| Crystal | Functional | Remark | CBO (In0.1875Al0.8125As0.4375Sb0.5625 relative to In0.75Ga0.25As0.5Sb0.5) [eV] |
|---|---|---|---|
| In0.75Ga0.25As0.5Sb0.5/In0.1875Al0.8125As0.4375Sb0.5625 interface (substrate: InP(001)) | ML-HSE06+SOC | this method failed a lab check | 0.76 |